Predictions of a model fitted to DFT for possibly hypothetical materials (not first-principles results).

We ran ML-DFT (r2SCAN) on the Ga2AsP(110)/YIr2 interface and found that its areal energy density of the interface is 0.4 J/m^2.